Approximate values: calculated results with some random noise added.

This section concerns the complex formed by an O-for-N substitution and the H interstitial in beta-silicon nitride (remark: the host may rearrange around O_N–H_i(-4); some electrons of O_N–H_i(-4) may be the host's own; O_N–H_i(-4) may not be converged; the host may rearrange around O_N(-3); some electrons of O_N(-3) may be the host's own), whose binding energy E_b ((O_N–H_i)^4- from O_N^3- + H_i^1-, energy released on pairing) in approximate r2SCAN meta-GGA is about -0.59 eV.
The binding energy E_b ((Cd_In–Se_P)^0 from Cd_In^1- + Se_P^1+, energy released on pairing) for the complex formed by a Cd-for-In substitution and a Se-for-P substitution in zinc blende indium phosphide (F-43m, cubic), according to approximate HSE06 hybrid DFT, is 0.36 eV.
The predicted binding energy E_b ((Ca_Al–Ca_Al)^2- from Ca_Al^1- + Ca_Al^1-, energy released on pairing) for the complex formed by a Ca-for-Al substitution and a Ca-for-Al substitution in α-alumina (R-3c, rhombohedral), using approximate r2SCAN meta-GGA, is -0.45 eV.
According to approximate HSE06 hybrid DFT, the binding energy E_b ((Ga_Sn–Ga_Sn)^2- from Ga_Sn^1- + Ga_Sn^1-, energy released on pairing) for the complex formed by a Ga-for-Sn substitution and a Ga-for-Sn substitution in tetragonal rutile tin dioxide equals about -0.72 eV.
In this work, the binding energy E_b ((F_O–V_O)^1- from F_O^1- + V_O^0, energy released on pairing) for F on O's site next to a vacancy of O in α-quartz SiO2 (P3221) at the approximate r2SCAN meta-GGA level is 0.5 eV.
If approximate r2SCAN meta-GGA is used for the complex formed by the Si vacancy and the H interstitial in sinoite (disilicon dinitride oxide) (remark: v_Si–H_i(-3) may not be converged; the host may rearrange around v_Si(-2); v_Si can rearrange into a lower defect), the resulting binding energy E_b ((V_Si–H_i)^3- from V_Si^2- + H_i^1-, energy released on pairing) is about 4.73 eV.
What does approximate r2SCAN meta-GGA give for the binding energy E_b ((V_O–V_O)^1+ from V_O^0 + V_O^1+, energy released on pairing) of an oxygen divacancy in α-alumina (R-3c, rhombohedral)? 0.9 eV.
Within the approximate r2SCAN meta-GGA approximation, the binding energy E_b ((B_Si–H_i)^2- from B_Si^1- + H_i^1-, energy released on pairing) for the complex formed by a B-for-Si substitution and the H interstitial in beta-silicon nitride takes the value about -0.28 eV.
Evaluating the binding energy E_b ((C_O–Sr_Zr)^1- from C_O^1+ + Sr_Zr^2-, energy released on pairing) for C on O's site next to Sr on Zr's site in monoclinic ZrO2 (P21/c) with approximate PBE0 gives 1.0 eV.
The binding energy E_b ((N_i–N_i)^2+ from N_i^1+ + N_i^1+, energy released on pairing) that approximate PBE0 assigns to the complex formed by a native N interstitial and a native N interstitial in 2H-aluminum nitride is about 1.8 eV.
Estimated binding energy E_b ((C_Al–Mg_Al)^5- from C_Al^3- + Mg_Al^1- + e⁻, energy released on pairing) for the complex formed by a C-for-Al substitution and a Mg-for-Al substitution in alpha-alumina (R-3c, rhombohedral) (remark: C_Al–Mg_Al(-5) has rearranged away from the named sites; the host may rearrange around C_Al–Mg_Al(-5); some electrons of C_Al–Mg_Al(-5) may be the host's own; C_Al–Mg_Al(-5) may not be converged; the host may rearrange around C_Al(-3)) (approximate HSE06 hybrid DFT): -0.31 eV.
